Estimated by a model fitted to DFT

When a ZrGe(010)/ZrB2(10-11) stack is calculated with estimated r2SCAN+rVV10, the work of separation per unit area is 2.9 J/m^2. We ran estimated r2SCAN+rVV10 on a PrPt2(111)/CdTe(111)A stack (remark: this method failed a lab check: work of separation) and found that its work of separation per unit area is 1.7 J/m^2. We ran estimated r2SCAN+rVV10 on a Hf5Si3(10-10)/ZnSb(100) stack (remark: this method failed a lab check: work of separation) and found that its work of separation per unit area is 2.5 J/m^2. When I4/m Nb5Te4(110) on P-3m1 Li2CeP2(0001) is calculated with estimated r2SCAN+rVV10 (remark: this method failed a lab check: work of separation), the work of separation per unit area is 0.4 J/m^2. We ran estimated r2SCAN+rVV10 on an AlB2(0001)/NaInS2(10-14) stack (remark: this method failed a lab check: work of separation) and found that its work of separation per unit area is 0.7 J/m^2. When Sr(001) in contact with Li2SiO3(100) is calculated with estimated r2SCAN+rVV10 (remark: this method failed a lab check: a work of adhesion's change between two substrates), the interface separation energy is 0.3 J/m^2. We ran estimated r2SCAN+rVV10 on a Hf2Si(101)/Sr2Ru3O10(100) stack and found that its work of separation per unit area is 3.6 J/m^2. When a Pd16S7(110)/SiC2N4(110) stack is calculated with estimated r2SCAN+rVV10 (remark: this method failed a lab check: work of separation), the work of separation per unit area is 0.5 J/m^2. We ran estimated r2SCAN+rVV10 on an ErAs(100)/ZrN(100) stack and found that its work of separation per unit area is 1.4 J/m^2. We ran estimated r2SCAN+rVV10 on a NdRhO3(001)/SrSnO3(001) stack and found that its work of separation per unit area is 3.1 J/m^2. When TiAl(101) in contact with B-ended YB2(0001) is calculated with estimated r2SCAN+rVV10 (remark: this method has passed no lab check, and failed one on pairs that react), the interface separation energy is 5.8 J/m^2. We ran estimated r2SCAN+rVV10 on an InVO4(010)/cubic C(111) stack and found that its work of separation per unit area is 2.7 J/m^2. When an ErSb(100)/Ba2PbO4(001) stack is calculated with estimated r2SCAN+rVV10 (remark: this method failed a lab check: work of separation), the work of separation per unit area is 1.6 J/m^2. We ran estimated r2SCAN+rVV10 on Pm-3n W(110) on Fm-3m Cs2SnCl6(110) (remark: this method failed a lab check: work of separation) and found that its work of separation per unit area is 1.3 J/m^2. We ran estimated r2SCAN+rVV10 on I41/amd TaBO4(110) on Pmc21 AlGaN2(010) [wurtzite (10-10)] and found that its work of separation per unit area is 1 J/m^2. When a Tc(0001)/LaCuO3(01-12) stack is calculated with estimated r2SCAN+rVV10, the work of separation per unit area is 4.8 J/m^2.